{"compound": "tetragonal Al3Au10Cu2Li6", "space_group": "No. 107", "method": "ML-DFT (r2SCAN)", "predicted band gap [eV]": 0.00}
{"compound": "perovskite CaHfS3", "system": "I-on-S substitution (IS)", "method": "ML-hybrid DFT (HSE06)", "remark": "further charges may be stable", "transition level above valence band (+1/0) [eV]": 2.38}
{"compound": "trigonal InTaTi4", "space_group": "No. 164", "method": "ML-DFT (r2SCAN)", "predicted band gap [eV]": 0.00}
{"compound": "amorphous Ge25Se51Ta24", "method": "ML-r²SCAN+rVV10", "remark": "a learned potential made the glass", "Young's modulus [GPa]": 41.0}
{"compound": "orthorhombic HgSe2Zn", "space_group": "No. 33", "system": "Li-on-Zn substitution (LiZn)", "method": "ML-r²SCAN+rVV10 with HSE06 band edges", "remark": "further charges may be stable", "transition level above valence band (0/-1) [eV]": 0.03}
{"compound": "Re(0001)/IrSi(011) interface", "method": "ML-r²SCAN+rVV10", "remark": "this method failed a lab check", "work of separation [J/m²]": 4.16}
{"compound": "tetragonal CdHf2Os", "space_group": "No. 129", "method": "ML-r²SCAN, from the Fermi surface", "mean plasma frequency [eV]": 3.55}
{"compound": "hexagonal BaN7Si4Y", "space_group": "No. 186", "system": "neutral missing Ba atom (VBa), Ba-rich", "method": "ML-DFT (r2SCAN)", "formation energy [eV]": 7.36}